Q: What does ML-r2SCAN+rVV10 give for CsNb3SnAs4 (P6/mmm)?
A: The E_f is -0.55 eV atom⁻¹.